Estimates, from a fitted model

# ML-estimated lattice constant c [Å]; ML-estimated highest optical mode frequency [meV]; ML-estimated volume per atom [Å³]
cesium magnesium bromide (Cs3MgBr5) (space group I4/mcm) = 13.3 28.1 38.9
Ba7Cl2I12 (space group P-6) = 5.9 15.9 39.9
Pb0.89Bi0.11Ti0.5Co0.5O3 (space group P4mm) = 8.1 87.8 12.70
titanium manganese germanide (TiMnGe4) (space group P6222) = 6.5 36.4 15.29
LiAsI6 (space group R-3) = 16.2 32.3 37.0
KVMo2O8 (space group P-3m1) = 7.8 123 16.45
potassium samarium selenide (KSmSe2) (space group R-3m) = 24.1 21.8 29.9
K2CoSn2C6N12 (space group P-31m) = 10.4 255 15.00